Predictions of a model fitted to DFT for real and hypothetical materials

Formula  Space group  Method  Result
TiMnAl2  Cmcm  ML-r2SCAN  plasma frequency 3.3 eV
InZnAl$_{2}$  #123  ML-r2SCAN  plasma frequency 9.9 eV
PdIrBaSi$_{2}$  #119  ML-r2SCAN  plasma frequency 4.0 eV
Sn$_{4}$Y$_{3}$RhSr$_{2}$  #115  ML-r2SCAN  plasma frequency 2.2 eV
Ta$_{3}$Sb$_{4}$  #136  ML-r2SCAN  plasma frequency 2.5 eV
Sr4Tl3InAu20  C2/m  ML-r2SCAN  plasma frequency 3.8 eV
Pd$_{5}$In$_{5}$ZnAlCa$_{12}$  #99  ML-r2SCAN  plasma frequency 4.1 eV
RhGa2Zn2  Cmmm  ML-r2SCAN  plasma frequency 6.1 eV
Fe3NiPt  Cmm2  ML-r2SCAN  plasma frequency 5.6 eV
YTi4Rh5  P-1  ML-r2SCAN  plasma frequency 2.6 eV
Mg3Fe5Ag2Ge5  P4/nmm  ML-r2SCAN  plasma energy in r2SCAN 2.9 eV
Zn$_{4}$Fe$_{15}$Hf  #123  ML-r2SCAN  plasma frequency 3.8 eV